monoclinic GdAgGe$_{28}$Te$_6$Se$_{24}$ in C2/c, neutral V$_\text{Ge}$, Ge-rich limit
functional: ML-r2SCAN meta-GGA
formation energy: 0.2 eV

rhombohedral La$_4$Pd$_3$Nb in R$\bar{3}$m, neutral V$_\text{Pd}$, Pd-rich limit
functional: ML-r2SCAN meta-GGA
formation energy: 1.7 eV

trigonal Rb$_3$BiV$_2$O$_8$ in P$\bar{3}$m1, neutral v$_\text{Bi}$, Bi-rich limit
functional: ML-r2SCAN+U
formation energy: 7.3 eV

Ca2As2O7 in P21, neutral O vacancy, O-rich
functional: ML-r2SCAN meta-GGA
formation energy: 2.0 eV

rhombohedral Ta$_2$RuZnAlSb in R3m, neutral V$_\text{Zn}$, Zn-rich limit
functional: ML-r2SCAN meta-GGA
formation energy: 1.8 eV

orthorhombic MnF$_2$·H$_2$O in Pnma, neutral V$_\text{F}$, F-rich limit
functional: ML-r2SCAN+U+rVV10
formation energy: 5.5 eV

orthorhombic CdIn$_2$SnN$_4$ in Pmn2$_1$, neutral V$_\text{N}$, N-rich limit
functional: ML-r2SCAN meta-GGA
formation energy: 0.5 eV

MgNi2(PO4)2 in P1, neutral Ni vacancy, Ni-rich
functional: ML-r2SCAN+U
formation energy: 5.1 eV